Estimated by a model fitted to DFT

| Crystal | Theory | Remark | Result |
|---|---|---|---|
| Pnma ZrGe(010) on I4/mcm Nb5Ge3(110) | estimated r2SCAN+rVV10 | - | work of separation per unit area 3.14 J m⁻² |
| orthorhombic ZnCl2(010)/GaSe(0001) (P-6m2) junction | estimated r2SCAN+rVV10 | - | work of separation per unit area 0.22 J m⁻² |
| tetragonal CuGaS2(110)/trigonal Te(10-10) junction | estimated r2SCAN+rVV10 | - | work of separation per unit area 0.38 J m⁻² |
| P63/mmc Re(0001) on P4/mmm TiAlN2(110) [rock salt (100)] | estimated r2SCAN+rVV10 | - | work of separation per unit area 2.73 J m⁻² |
| monoclinic LuNbO4(010)/rhombohedral Sb2TeSe2(0001) junction | estimated r2SCAN+rVV10 | - | work of separation per unit area 0.28 J m⁻² |
| P63/mmc Be(0001) on 4H SiC(0001)A | estimated r2SCAN+rVV10 | this method failed a lab check: work of separation | work of separation per unit area 3.92 J m⁻² |
| cubic NbIr3(110)/cubic TbMg(100) junction | estimated r2SCAN+rVV10 | - | work of separation per unit area 4.59 J m⁻² |
| cubic ZrC(100)/cubic Ti3InN(110) junction | estimated r2SCAN+rVV10 | - | work of separation per unit area 3.32 J m⁻² |
| orthorhombic PdGe(101)/orthorhombic PdSi(101) junction | estimated r2SCAN+rVV10 | - | work of separation per unit area 3.03 J m⁻² |
| cubic YIr2(100)/orthorhombic SrH2(100) junction | estimated r2SCAN+rVV10 | this method failed a lab check: work of separation | work of separation per unit area 1.94 J m⁻² |
| orthorhombic BiTi8O7(010)/orthorhombic Na2PtO2(001) junction | estimated r2SCAN+rVV10 | this method failed a lab check: work of separation | work of separation per unit area 1.07 J m⁻² |
| R-3m CaCN2(11-20) on P42/nmc HfO2(101) | estimated r2SCAN+rVV10 | - | work of separation per unit area 1.17 J m⁻² |
| P6/mmm TiB2(10-11) on Fm-3m ScSb(100) | estimated r2SCAN+rVV10 | - | work of separation per unit area 2.13 J m⁻² |
| hexagonal Be(0001)/cubic KZnF3(110) junction | estimated r2SCAN+rVV10 | this method failed a lab check: work of separation | work of separation per unit area 0.74 J m⁻² |
| P63/mmc Pt2B(0001) on P4/mmm Ba2Nb5O9(001) | estimated r2SCAN+rVV10 | - | work of separation per unit area 2.01 J m⁻² |
| Pm-3m BaNbO3(110) on Pm-3m NbIr3(100) | estimated r2SCAN+rVV10 | - | work of separation per unit area 2.44 J m⁻² |
| P2/c InNbO4(010) on Fd-3m C(100) | estimated r2SCAN+rVV10 | - | work of separation per unit area 2.44 J m⁻² |
| Ga(010)/Ta-ended tungsten carbide-structured TaN(0001) stack | estimated r2SCAN+rVV10 | this method has passed no lab check, and failed one on pairs that react | interface separation energy 4.02 J m⁻² |
| trigonal SrZn2P2(10-11)/orthorhombic YCuS2(100) junction | estimated r2SCAN+rVV10 | - | work of separation per unit area 0.53 J m⁻² |
| Pm-3m CoGa(110) on P4/mmm NbRu(101) | estimated r2SCAN+rVV10 | - | work of separation per unit area 4.24 J m⁻² |
| P63mc AlN(0001)A on Pnma GdAlO3(110) | estimated r2SCAN+rVV10 | - | work of separation per unit area 2.6 J m⁻² |
| Pnma Sb2S3(100) on Pna21 ZnGeN2(010) | estimated r2SCAN+rVV10 | - | work of separation per unit area 0.62 J m⁻² |
| Co(0001) on Ta2O5(110) (B-type pentoxide structure) | estimated r2SCAN+rVV10 | this method failed a lab check: a work of adhesion's change between two substrates | interface separation energy 1.24 J m⁻² |
| hexagonal Cd(10-11)/cubic Al(110) junction | estimated r2SCAN+rVV10 | - | work of separation per unit area 1.39 J m⁻² |
| orthorhombic Mo2C(101)/monoclinic Te2O5(001) junction | estimated r2SCAN+rVV10 | this method failed a lab check: work of separation | work of separation per unit area 2.25 J m⁻² |
| cubic LaMg(100)/orthorhombic BaNb2O6(001) junction | estimated r2SCAN+rVV10 | this method failed a lab check: work of separation | work of separation per unit area 2.59 J m⁻² |
| Y(0001) on MoSi2(101) (molybdenum disilicide structure) | estimated r2SCAN+rVV10 | this method has passed no lab check, and failed one on pairs that react | interface separation energy 3.42 J m⁻² |
| Pm-3m RuAl(110) on Fm-3m HoTe(100) | estimated r2SCAN+rVV10 | - | work of separation per unit area 2.17 J m⁻² |
| rhombohedral Bi(0001)/tetragonal Cu2S(100) junction | estimated r2SCAN+rVV10 | this method failed a lab check: work of separation | work of separation per unit area 0.44 J m⁻² |
| rhombohedral NiS(11-20)/cubic K2O(111) junction | estimated r2SCAN+rVV10 | this method failed a lab check: work of separation | work of separation per unit area 0.75 J m⁻² |
| tetragonal NbPd3(001)/hexagonal Zr5Al3C(10-10) junction | estimated r2SCAN+rVV10 | - | work of separation per unit area 4.41 J m⁻² |
| I4/m Ti5Te4(110) on P4/nmm LaOCl(001) | estimated r2SCAN+rVV10 | this method failed a lab check: work of separation | work of separation per unit area 0.28 J m⁻² |